{"compound": "AlTaO4", "space_group": "C2/m", "system": "I on O's site", "method": "ML-r2SCAN with HSE06 band edges", "remark": "further charges may be stable", "(1+/0) thermodynamic transition level below the conduction band edge [eV]": 1.1}